Surrogate-model predictions

At the surrogate r²SCAN+rVV10 level, Pnma P2O5 (100)/Fm-3m KI (100) shows an interfacial work of separation of 0.19 J/m².
According to surrogate r²SCAN+rVV10, P63/mmc NbSe2(0001) on Im-3m Na(110) has an interfacial work of separation of 1.48 J/m².
According to surrogate r²SCAN+rVV10, R-3m HgIn (10-14)/C2/m CoGe (001) has an interfacial work of separation of 2.41 J/m².
At the surrogate r²SCAN+rVV10 level, R-3m Sb2Te2Se(0001) on I4/mmm Sm2O2Te(102) shows an interfacial work of separation of 0.42 J/m².
At the surrogate r²SCAN+rVV10 level, Pm-3m ThTe (100)/R-3c Ni3C (11-23) shows an interfacial work of separation of 4.69 J/m².
According to surrogate r²SCAN+rVV10, Fm-3m K2SnCl6 (110)/F-43m ZnSe (110) has an interfacial work of separation of 0.23 J/m².
According to surrogate r²SCAN+rVV10, Fm-3m ZrC(100) on P42/mnm TiO2(100) (remark: this method failed a lab check: work of separation) has an interfacial work of separation of 0.81 J/m².
According to surrogate r²SCAN+rVV10, R-3m Bi (01-12)/P63/mmc BaNiO3 (10-10) (remark: this method failed a lab check: work of separation) has an interfacial work of separation of 0.39 J/m².
At the surrogate r²SCAN+rVV10 level, P4/mmm MnPd (001)/Immm RbO (001) (remark: this method failed a lab check: work of separation) shows an interfacial work of separation of 0.45 J/m².
According to surrogate r²SCAN+rVV10, Sc(0001) on ZrO2(110) (polar orthorhombic hafnia structure) (remark: this method failed a lab check: a work of adhesion's change between two substrates) has an interfacial work of separation of 2.38 J/m².
According to surrogate r²SCAN+rVV10, P63/mmc Mg(0001) on I-43d Y2C3(100) has an interfacial work of separation of 1.3 J/m².
At the surrogate r²SCAN+rVV10 level, Cmcm ScGe2(010) on P21/m ZrTe3(10-1) shows an interfacial work of separation of 1.6 J/m².
At the surrogate r²SCAN+rVV10 level, I4/m Hf5Te4 (110)/Pnnm RuSb2 (010) (remark: this method failed a lab check: work of separation) shows an interfacial work of separation of 0.93 J/m².
At the surrogate r²SCAN+rVV10 level, Pnma GeSe (001)/Pnma MoO3 (100) shows an interfacial work of separation of 0.24 J/m².
At the surrogate r²SCAN+rVV10 level, Pmn21 Cu2ZnSiS4 (010)/I-42m Cu2CdGeTe4 (103) shows an interfacial work of separation of 0.35 J/m².
At the surrogate r²SCAN+rVV10 level, Pmmn Cu3Al (100)/P63/mmc Ru (10-10) shows an interfacial work of separation of 4.54 J/m².
At the surrogate r²SCAN+rVV10 level, Fm-3m NiSi2 (110)/I4/mmm TiGa3 (001) shows an interfacial work of separation of 2.91 J/m².
At the surrogate r²SCAN+rVV10 level, P63/mmc Ru(0001) on Pnma Sb2Se3(100) (remark: this method failed a lab check: work of separation) shows an interfacial work of separation of 1.93 J/m².
According to surrogate r²SCAN+rVV10, Pm-3m HoRh (110)/Fm-3m Au (111) has an interfacial work of separation of 2.79 J/m².
At the surrogate r²SCAN+rVV10 level, Fm-3m Co (110)/Fm-3m Au (111) shows an interfacial work of separation of 3.2 J/m².
According to surrogate r²SCAN+rVV10, R-3m SrSn2As2 (0001)/I4/mmm TiAl3 (112) has an interfacial work of separation of 1.05 J/m².
According to surrogate r²SCAN+rVV10, Al(111) on ZrO2(001) (tetragonal zirconia structure) (remark: this method failed a lab check: a work of adhesion's change between two substrates) has an interfacial work of separation of 1.27 J/m².
At the surrogate r²SCAN+rVV10 level, Pnma Ni2Si (101)/C2/m TaAs2 (20-1) shows an interfacial work of separation of 2.53 J/m².
According to surrogate r²SCAN+rVV10, Pm-3m SrTl (110)/F-43m InP (110) (remark: this method failed a lab check: work of separation) has an interfacial work of separation of 1.5 J/m².